ML estimates for known or invented materials (not simulated directly).

With ML-PBEsol, we obtain for the (111) face of Ta$_{3}$FeO [Pm$\bar{3}$m] a surface energy of 2.1 J/m2.

Calculations on Ba$_{4}$Na$_{2}$Be$_{7}$Sb$_{8}$ [P$\bar{3}$m1] with ML-HSE06 yield an estimated band gap of 0.6 eV.

Calculations on Mn2FeMoO6 [R3] with ML-PBEsol+U yield a static dielectric constant of 31.

Calculations on As$_{3}$P$_{2}$AuC$_{3}$ [Cmmm] with ML-r2SCAN+rVV10 yield a formation energy of 0.2 eV/atom.

Calculations on Si$_{5}$H$_{9}$Al$_{3}$FN$_{2}$O$_{12}$P$_{3}$ [P$\bar{1}$] with ML-r2SCAN+rVV10 yield an electron effective mass of 1.2 m_e.

With ML-HSE06, we obtain for the (241) face of Ni$_{3}$ZnO$_{4}$ [Cmmm] (from the bulk band edges) an ionization potential of 5.7 eV.

Calculations on RbGeON [Pca2$_{1}$] with ML-r2SCAN (remark: without LO-TO splitting) yield a highest zone-center phonon of 890 cm-1.

Calculations on CuSeCN [R3m] with ML-DD-RSH-CAM with spin-orbit coupling yield an estimated band gap of 4.0 eV.

With ML-r2SCAN, we obtain for the Ni(Rh) alloy at 750 K a free energy of segregation to grain boundaries of -0.2 eV.

Calculations on Ti$_{10}$Zn$_{5}$Ir$_{8}$Pd [I4/mmm] with ML-r2SCAN yield a bulk modulus of 191 GPa.

Calculations on RaNa$_{2}$Mg$_{2}$AgSb$_{3}$ [Cmcm] with ML-r2SCAN yield an electronic permittivity by r2SCAN of 10.

With ML-DD-RSH-CAM, we obtain for Pr on Re's site in Pr3ReO8 [P21/c] (remark: further charges may be stable; 4f levels left out) a transition level above valence band (0/-1) of 1.7 eV.

Calculations on Na$_{2}$Mn$_{3}$FeO$_{8}$ [C2/m] with ML-r2SCAN+U yield a formation energy of -1.9 eV/atom.

Calculations on Zr$_{4}$TaGe$_{3}$ [I4/mcm] with ML-r2SCAN yield a resistivity at 300 K of 74 μΩ cm.

Calculations on the (10$\bar{1}$1) face of Sc$_{2}$W$_{3}$Ru [R$\bar{3}$m] with ML-r2SCAN yield a surface energy of 2.7 J/m2.

With ML-r2SCAN with hybrid band edges, we obtain for a-Nb$_{0.8}$Ge$_{0.2}$O$_{1.6}$ deposited on GaSb (remark: a learned potential made the glass; this method failed a lab check) an electron barrier of 0.8 eV.

Calculations on an AlP$_{0.75}$As$_{0.25}$/InP heterostructure grown on Zn$_{0.625}$Cd$_{0.375}$S(001) with ML-HSE06 + spin-orbit coupling (remark: this method failed a lab check) yield an electron barrier from the first layer into the second of 0.0 eV.

With ML-r2SCAN+rVV10, we obtain for CuMgAs$_{2}$Se$_{6}$ [Cc] an estimated band gap of 0.0 eV.

Calculations on Y$_{3}$Au$_{2}$/GaN(0001) with ML-r2SCAN yield an interface energy of 0.1 J/m².

With ML-r2SCAN+rVV10, from the Fermi surface, we obtain for Dy$_{6}$PbSc$_{2}$HfSe$_{11}$S$_{3}$ [P2/m] a mean plasma frequency of 2.1 eV.

Calculations on a Ba(110)/CaF$_{2}$(110) (fluorite type) stack with ML-r2SCAN+rVV10 with HSE06 band edges yield an electron barrier of 1.7 eV.

With ML-r2SCAN with HSE06 band edges, we obtain for Sb vacancy in Li3Zn4SbS8 [P-4] (remark: further charges may be stable) a transition level above valence band (0/-1) of 1.7 eV.

Calculations on the (101) surface of HfVPt [Imma] with ML-r2SCAN yield a work function of 3.5 eV.

Calculations on K$_{2}$Mn$_{6}$GeS$_{5}$ [Fmm2] with ML-HSE06 yield an estimated band gap of 1.9 eV.